Output of a DFT surrogate for real and hypothetical materials:

Formula & Theory & Remark & Hole barrier from the first layer into the second [eV] \\
\hline
In0.9375Ga0.0625As0.375P0.625/AlAsSb (Sb content 37.5%) heterostructure (substrate: In0.375Al0.625As(001)) & ML-HSE06 + SOC & this method failed a lab check & -0.13 \\
InGaAs (In content 50%)/AlPSb (Sb content 75%) heterostructure (substrate: GaSb(001)) & ML-HSE06 + SOC & this method failed a lab check & 0.08 \\